Estimated by a model fitted to DFT

formula; case; method; remark; +2/+1 thermodynamic level (from VBM) [eV]
alpha-quartz SiO2; Mg_Si-Cu_i pair; surrogate HSE06; shallow levels aren't counted; 0.37